A fitted model's guesses for possibly hypothetical materials (not first-principles results):

According to ML-r2SCAN+rVV10, amorphous Ge6Te82Se12 (remark: a learned potential made the glass) has an E-modulus of 18.4 GPa. At the ML-DFT (r2SCAN) level, Y2Co (11-1) (C2/m, no. 12) shows a ΔE_O* (r2SCAN) of -3.39 eV.